Neural-network predictions for possibly hypothetical materials (not calculations)

With ML-r²SCAN, we obtain for Mg3Zn2Ru4Rh27 (P4/mmm) a Debye temperature T_D of 459 K. Calculations on YbIn (Fm-3m) with ML-r2SCAN+rVV10 yield a Debye temperature T_D of 183 K. With ML-r²SCAN, we obtain for WIr4Cu3 (I4/mmm) a Debye temperature T_D of 358 K. With ML-r²SCAN, we obtain for TiAlIr2 (P4/mmm) a Debye temperature T_D of 407 K. With ML-r²SCAN, we obtain for Sc3LaB24 (P21/c) a Debye temperature T_D of 922 K. With ML-r²SCAN, we obtain for ZrNb2Ga3Ru2 (P4/mmm) a Debye temperature T_D of 385 K. Calculations on SnPtGe (P-62m) with ML-r²SCAN yield a Debye temperature T_D of 197 K. With ML-r²SCAN, we obtain for SrAgHg2F9 (P-1) a Debye temperature T_D of 212 K.